formula & space group & system & method & remark & VBM depth below vacuum [eV] \\
\hline
BeS & F-43m, No. 216 & (0 0 1) face & ML-DFT (r2SCAN) & - & 6.34 \\
K₂Ag₂ZrS₄ & C222, No. 21 & (0 0 1) face & ML-r2SCAN+rVV10 & - & 3.28 \\
La2Si2ON4 & P21/m & (001) surface & ML-DFT (r2SCAN) & - & 4.29 \\
CaZn₂P₂ & P-3m1, No. 164 & (01-11) face & ML-DFT (r2SCAN) & - & 4.01 \\
Pt₄Hf₃S₁₄ & R-3, No. 148 & (11-26) face & ML-r2SCAN+rVV10 & - & 5.89 \\
CaGeF₄ & P4/mmm, No. 123 & (1 0 1) face & ML-DFT (r2SCAN) & - & 6.52 \\
KCoIO6 & Pmm2 & (010) surface & ML-DFT-PBEsol & - & 4.69 \\
CsCdGaAs2 & I-4m2 & (001) surface & ML-r2SCAN+rVV10 & - & 1.47 \\
CsRb₂AuPb₃Zn & Pmn2₁, No. 31 & (1 0 0) face & ML-r2SCAN+rVV10 & - & 2.45 \\
KLuMo₂O₈ & Pbcn, No. 60 & (1 0 0) face & ML-DFT (r2SCAN) & - & 6.39 \\
Na7O2(NO4) & Pna21 & (100) surface & ML-DFT (r2SCAN) & - & 2.64 \\
Na₄Sm₃TaO₁₂ & R-3, No. 148 & (0001) face & ML-DFT (r2SCAN) & 4f levels left out & 4.16 \\
Ga2GeS4 & Pmn21 & (110) surface & ML-DFT (r2SCAN) & - & 6.07 \\
Be₂HfO₄ & I-42m, No. 121 & (1 1 0) face & ML-DFT (r2SCAN) & - & 7.31 \\
LiIn₂AsTe₂ & I-4m2, No. 119 & (0 0 1) face & ML-DFT (r2SCAN) & - & 4.39 \\
C₆H₄N₄S & Pbcn, No. 60 & (0 1 0) face & ML-r2SCAN+rVV10 & - & 5.69 \\
Ra₃GeBr₂ & C2/m, No. 12 & (0 0 1) face & ML-DFT (r2SCAN) & - & 2.38 \\
SnS₂ & I-43m, No. 217 & (1 0 0) face & ML-r2SCAN+rVV10 & - & 6.56 \\
Hg2ZnS3 & Cc & (33-1) surface & ML-r2SCAN+rVV10 & - & 5.96 \\
Na₆HgF₈ & P2₁2₁2₁, No. 19 & (1 0 0) face & ML-DFT (r2SCAN) & - & 6.24 \\
Ba2Ge & Pnma & (001) surface & ML-DFT (r2SCAN) & - & 1.93 \\
Cs4ZnSeS2 & P21/c & (001) surface & ML-DFT (r2SCAN) & - & 2.98 \\
scheelite-type RbIO₄ & - & (0 0 1) face & ML-DFT (r2SCAN) & - & 7.76 \\
Li2MgNb4O8 & P2/m & (001) surface & ML-DFT (r2SCAN) & - & 1.83 \\